A machine-learned model estimated all of the following values to approximate the stated functional; they are not calculations or measurements. Some random noise has been added.

Note that the surrogate r2SCAN segregation energy (minimum dopant energy over interface sites minus its energy within the semiconductor) for one Ga atom in place of a host Ge atom at the interface between Ni3Ge and Ge(110) (remark: an idealized interface) is -0.79 eV.
In the surrogate r2SCAN description of a single N interstitial at the buried interface of Ta-covered Ge(111) (remark: an idealized interface), the solute segregation energy (energy with the dopant at its preferred interface site less that with it in the semiconductor) is about -5.9 eV.
Here the best-site segregation energy for a single F interstitial at the interface that SiGe(110) forms with Ir2Si (remark: an idealized interface) is given by surrogate r2SCAN as -2.0 eV.
In surrogate r2SCAN, the best-site segregation energy associated with Se substituting for Ge where amorphous TiO2 meets Ge(001) (remark: an idealized interface; a learned potential made the glass) is -1.9 eV.
Modelling substitutional Te on the Si site at the SiGe(001) face beneath a layer of CoSi (remark: an idealized interface) with surrogate r2SCAN, one finds that the segregation energy (dopant energy at the best interface site minus that inside the semiconductor) is -1.73 eV.
Applied to an interface between Hf5Ge3 (Mn5Si3 type) and SiGe(110) containing a single S atom replacing Si (remark: an idealized interface), surrogate r2SCAN gives the segregation energy as -3.5 eV.
The surrogate r2SCAN value of the segregation energy (negative when the best interface site is more stable than a site inside the semiconductor) for S occupying one Ge site in the interfacial region of PdSi/Ge(001) (remark: an idealized interface) is -2.2 eV.
Using surrogate r2SCAN, we find that the interfacial dopant segregation energy for an extra Pd atom between lattice sites at the junction of amorphous AlO1.29N0.14 and Si(001) (remark: an idealized interface; a learned potential made the glass) is -0.6 eV.
The surrogate r2SCAN number for the best-site segregation energy of Si on the Ge sublattice at the buried interface of amorphous SiO2-covered Ge(001) (remark: an idealized interface; a learned potential made the glass) is -1.5 eV.
The entry for interstitial Nb at the Pt3Sn/Ge(001) interface (remark: an idealized interface) records the surrogate r2SCAN dopant segregation energy (best interface site relative to the semiconductor interior, negative if the interface is preferred) as -2.6 eV.
For an interstitial Zn atom at the Si(110) face beneath a layer of In (remark: an idealized interface), the surrogate r2SCAN segregation energy (minimum dopant energy over interface sites minus its energy within the semiconductor) is about -2.1 eV.
As for a single Ta interstitial at the interface that Ge(110) forms with Fe (remark: an idealized interface), the energy of segregation (dopant at the optimal interface site minus dopant in the semiconductor) with surrogate r2SCAN comes out at -3.6 eV.
The entry for the Ni3Ge/Ge(001) interface with Si at a site normally held by Ge (remark: an idealized interface) records the surrogate r2SCAN interfacial dopant segregation energy as -0.42 eV.
The surrogate r2SCAN prediction for the interface segregation energy (referenced to the dopant inside the semiconductor, negative if the best interface site attracts it) of interstitial Mo sitting between the NbCr2 (relaxed from COD 1524739) film and the Si(111) surface (remark: an idealized interface) is -2.89 eV.
